Predictions of a model fitted to DFT for materials that may not exist (not first-principles results)

## Sr2Pd3ZnGe4 (P-4m2)
ML-r2SCAN meta-GGA results
theoretical density: 7.1 g/cm3

## Co2AgHg7O16 (Cm)
ML-r2SCAN meta-GGA results
spin polarization at the Fermi level: -24 %

## W2Co2KCs3C7 (No. 63)
ML-r2SCAN meta-GGA results
theoretical density: 5.4 g/cm3

## Pt2PAl3 (No. 26)
ML-r2SCAN meta-GGA results
imaginary part of the interband dielectric function at 3 eV: 13

## NiRu2Ge4 (No. 166)
ML-r2SCAN meta-GGA results
ρλ product along the least favorable axis: 24 ×10⁻¹⁶ Ω m²

## Zr7Ga (No. 225)
ML-r2SCAN meta-GGA results
N(E_F): 1.2 per eV per atom

## Cu(111)–Sr-terminated SrVO3(001) interface
ML-r2SCAN+rVV10 results
remark: this method failed a lab check
angle of contact: 115 degrees

## ZnCaTe2 (No. 5)
ML-r2SCAN meta-GGA results
energy difference between the first and second conduction bands: 0.4 eV

## Ga4Si (No. 87)
ML-r2SCAN meta-GGA results
characteristic Debye temperature Θ: 164 K

## (0 0 1) SmCsSeS4 surface (No. 19)
ML-r2SCAN+rVV10 results
azimuthally averaged tensile surface stress: 0.1 N/m

## KSrFeWO5F (C2)
ML-r2SCAN+U results
FM stabilisation energy against the most favourable competing order: -9 meV per magnetic atom

## MnTlO4 (No. 62)
ML-HSE06 hybrid DFT results
optical birefringence: 0.07

## ScZr2Te3AsSe5 (No. 2)
ML-r2SCAN+rVV10 results
E-modulus: 42 GPa

## BaMgO2 (P3121)
ML-r2SCAN shifted to the HSE06 gap results
Δn(λ → ∞): 0.007

## PdNiP4 (P2/m)
ML-r2SCAN meta-GGA results
elastic stiffness C12: 109 GPa

## rhombohedral BaTiF6(11-20)/hexagonal In2Se3(10-10) junction
ML-r2SCAN+rVV10 with HSE06 band edges results
conduction band step from In2Se3 to BaTiF6: 0.0 eV